Calculated results with some random noise added

[approximate HSE06] magnesia (MgO), B atom occupying a Mg lattice site paired with a Na atom occupying a Mg lattice site: transition level below conduction band (0/-1) = 0.21 eV
[approximate HSE06] silicon (Si), As at a substitutional site paired with Ni at an interstitial site (remark: As_Si–Ni_i(0) is lower with its parts further apart): binding energy (positive if they attract) (between neutral defects) = -0.1 eV
[approximate HSE06] 2H-molybdenum(IV) sulfide (space group P6_3/mmc, #194), Ti atom occupying a Mo lattice site paired with a missing S atom: binding energy (positive if they attract) (Ti_Mo(-1) + v_S(0) → Ti_Mo–v_S(-1)) = 0.6 eV
[approximate HSE06] α-quartz silicon dioxide (space group P3_221, #154), Zr atom occupying a Si lattice site paired with a missing Si atom (remark: a lower state of Zr_Si–v_Si(+1) may be missing; Zr_Si–v_Si can rearrange into a lower defect): binding energy (positive if they attract) (Fermi level at the valence band's top) = 3.35 eV
[approximate HSE06] β-gallia (space group C2/m, #12), Zn atom occupying a Ga lattice site paired with H at an interstitial site: binding energy (positive if they attract) (Zn_Ga(0) + H_i(+1) → Zn_Ga–H_i(+1)) = 0.42 eV
[approximate HSE06] gallium(III) phosphide (GaP), Si atom occupying a Ga lattice site paired with a Si atom occupying a Ga lattice site: binding energy (positive if they attract) (Fermi level at the conduction band's bottom) = 0.5 eV
[approximate HSE06] HZO (HfZrO4) (space group Pc, #7), C atom occupying an O lattice site paired with a Si atom occupying a Hf lattice site, modeled as an ordered alloy: binding energy (positive if they attract) (between neutral defects) = 2.01 eV
[approximate HSE06] gallium(III) nitride (GaN), Sc atom occupying a Ga lattice site paired with a N interstitial: transition level below conduction band (+1/0) = 2.29 eV
[approximate HSE06] m-hafnium dioxide, F atom occupying an O lattice site paired with a missing O atom: binding energy (positive if they attract) (between neutral defects) = 0.02 eV
[approximate HSE06] zircon-type ZrSiO4, Al atom occupying a Si lattice site: transition level above valence band (+1/0) = 1.01 eV
[approximate HSE06] gallium(III) arsenide (GaAs), N atom occupying an As lattice site paired with a Sn atom occupying a Ga lattice site: transition level below conduction band (+1/0) = 0.17 eV
[approximate HSE06] cubic yttrium(III) oxide, N atom occupying an O lattice site paired with a missing O atom: binding energy (positive if they attract) (N_O(+2) + v_O(+2) → N_O–v_O(+4)) = -0.11 eV
[approximate HSE06] zinc-blende SiGe (space group F-43m), P on Ge's site next to Sb on Si's site, an ordered alloy: binding energy (positive if they attract) (Fermi level at the conduction band's bottom) = 0.25 eV
[approximate HSE06] antiferrodistortive strontium titanium oxide, Nb atom occupying a Ti lattice site paired with a missing Sr atom (remark: sensitive to the host's soft mode; the perfect host can distort, which the reference lacks; the host may rearrange around Nb_Ti–v_Sr(+2); a lower state of Nb_Ti–v_Sr(+2) may be missing; the host may rearrange around v_Sr(0)): binding energy (positive if they attract) (Nb_Ti(+1) + v_Sr(0) + h⁺ → Nb_Ti–v_Sr(+2)) = 0.71 eV
[approximate HSE06] 4H-silicon carbide, H at an interstitial site paired with O at an interstitial site: binding energy (positive if they attract) (H_i(+1) + O_i(0) → H_i–O_i(+1)) = 1.76 eV
[approximate HSE06] cubic BAs (space group F-43m), C on As's site next to C on As's site: binding energy (positive if they attract) (Fermi level at the conduction band's bottom) = -0.64 eV